Approximate values from a learned model for materials that may not exist (not simulated directly)

Formula; Symmetry; Functional; Remark; Result
amorphous Hf24.6Ti13.8O30.8N30.8; -; ML-r²SCAN+rVV10; a learned potential made the glass; dens. 8.15 g/cm^3
K2HfMo3Se6S2; P1, No. 1; ML-r²SCAN+rVV10; -; formation enthalpy -1.12 eV atom⁻¹
tetragonal YSi2(001)/orthorhombic As2O5(100); -; ML-r²SCAN+rVV10 with HSE06 band edges; this method failed a lab check; n-type Schottky barrier height -0.07 eV
cubic Pt(110)/trigonal GeO2(01-11), fit 2; -; ML-r²SCAN+rVV10 with HSE06 band edges; this method failed a lab check; n-type Schottky barrier height 2.08 eV
RhTe2 contact to SnS monolayer; -; ML-r²SCAN+rVV10 with HSE06 band edges; this method failed a lab check; n-type Schottky barrier height 1.53 eV
V(O2)2F2; Pca2_1, No. 29; ML-r²SCAN+rVV10 and HSE06; -; ε(0) 6.8
Ca5Mo2N7; Pmn2_1, No. 31; ML-DFT-r2SCAN; -; shear modulus G 32.8 GPa
HfTa3Co2BC3; Pnma, No. 62; ML-DFT-r2SCAN; -; formation enthalpy -0.63 eV atom⁻¹
amorphous Si98Nb2 oxide; -; ML-r²SCAN+rVV10; a learned potential made the glass; dens. 2.25 g/cm^3
Ba3CaCe4P8; R-3m; ML-DFT-r2SCAN; -; directionally averaged lattice thermal conductivity κ_l at room temperature for a monoisotopic composition (Peierls–Boltzmann equation, r2SCAN) 5.3 W/m·K
hexagonal MoP(10-11) on hexagonal La(0001); -; ML-r²SCAN+rVV10; this method failed a lab check; work of separation per unit area 3.21 J/m²
Sb in Ni at 550 K; -; ML-DFT-r2SCAN; -; free energy change per solute atom on segregation from the bulk to grain boundaries -0.74 eV